Mg4YZr (F-43m, No. 216); ML-DFT (r2SCAN); Pugh's ductility index (B/G): 1.50